Estimates, from a fitted model

Columns: ML-estimated elastic stiffness constant C11 [GPa]; ML-estimated volume per atom [Å³]; ML-estimated shear modulus [GPa]
Ni<sub>0.9977</sub>Au<sub>0.0023</sub> = 259 10.94 82
Mg<sub>0.96</sub>Mn<sub>0.04</sub>O<sub>2</sub>H<sub>2</sub> = 156 8.18 36.7
Co<sub>0.8</sub>Si<sub>0.2</sub> = 286 10.95 76
Cr<sub>3</sub>As = 206 12.91 78
Cd<sub>2</sub>Mo<sub>3</sub>H<sub>12</sub>C<sub>7</sub> = 43.7 10.41 14.9
Mg3Fe2Ge3O12 = 263 10.48 77
RuP5 = 241 15.72 103
Al<sub>4</sub>B = 172 14.73 46.5
Gd<sub>3</sub>Dy<sub>2</sub>V<sub>2</sub>GaO<sub>14</sub> = 208 13.07 56
Eu2Co2As3 = 130 20.3 39.5
Ge<sub>0.94</sub>O<sub>2</sub>Si<sub>0.06</sub> = 102 12.66 38.2
MgZnSb<sub>2</sub>F<sub>14</sub> = 65 13.39 22.6
Lu<sub>0.8832</sub>In<sub>0.0768</sub>Te = 116 28.7 26.1
RbMnHO<sub>2</sub> = 82 14.19 20.6
CoNNi = 274 9.50 72
SrSi3 = 109 20.6 39.8
Mo3Sb4.78Te2.22 = 175 22.7 61
Lu0.92Tm0.08 = 84 29.5 28.5
LaGa<sub>3</sub> = 111 21.6 39.4
Zn2Si = 135 17.36 51
Fe<sub>0.09</sub>Ni<sub>0.91</sub> = 266 11.00 86
K<sub>3</sub>LiCr<sub>2</sub>O<sub>8</sub> = 52 15.73 14.1
Hf<sub>0.76</sub>Y<sub>0.24</sub>O<sub>1.909</sub> = 341 12.03 96
HoSbPd = 155 22.8 46.5
Al<sub>7</sub>Ni<sub>3</sub> = 226 14.18 72
YbNi<sub>3</sub> = 202 13.77 53
Zr2O0.1N1.9Se = 270 15.13 78
Sr<sub>3</sub>Lu<sub>4</sub>O<sub>9</sub> = 220 15.07 64
Mg2Al10S17 = 121 18.70 37.1
S<sub>0.99</sub>Te<sub>0.01</sub> = 14.3 25.9 6.1
LaN<sub>0.846</sub>Si<sub>0.094</sub> (Fm-3m) = 166 19.83 51
NaBBrCl<sub>3</sub> = 20.4 26.0 4.74